Estimates, from a fitted model

# ML-estimated low-frequency dielectric constant; ML-estimated volume per atom [Å³]; ML-estimated heat conductivity [W/(m K)]
Tb2GeSeO4: 14.8 14.88 2.11
BaEu4Ti3SnO15: 37.6 12.68 2.23
H4NO4F: 4.67 9.53 1.28
Sr2VClO4: 8.5 17.09 2.43
Cs0.08Rb0.92ScO2 [R-3m]: 16.0 14.98 3.10
PbTi0.3Sn0.7O3: 328 13.44 1.88
Na2V4CdO12: 8.7 14.21 1.90
Ba2MgSi0.4Ge1.6O7: 8.7 15.86 2.06
K2Ce2SeO8: 10.8 16.22 2.29
NaSrF3: 8.3 14.97 2.86
triclinic P4H3IO4 [P-1]: 5.4 16.60 2.77
KTiB3O7: 10.6 11.87 3.36
Ca4Ta2O9 [P-3c1]: 14.1 13.08 3.84
YbNdO3: 23.2 14.14 3.22
CsNdTa2O7: 46.1 15.26 1.33
Sr2ZrPbO6: 28.3 14.15 2.69
Ba3CaNb2S9: 34.8 25.2 0.73
Cs2K14Ti3O14: 9.8 19.93 0.91
SrSiTeO6: 8.7 12.83 5.2
SrSiS2O: 8.5 21.9 1.67
SrCoGaO4: 10.6 13.43 2.92
GeO4Sm2Te: 16.9 16.29 2.06
Rb4Na2Si6O15: 6.0 15.35 1.39
La1.21Y0.79O3: 20.6 16.32 3.30
CeGeTaO6: 25.4 12.96 3.07
LuTmO3: 17.8 13.55 3.63
CsTaO3: 127 17.42 3.24
triclinic Lu5Sm11S24 [P1]: 19.7 22.4 1.41
Ca5GeWO10: 15.5 13.04 2.02
Yb3NbO7: 23.5 12.65 1.59
NiNb2S6: 22.6 18.46 7.2
Ba2Cu(BrO)2: 8.9 22.2 2.49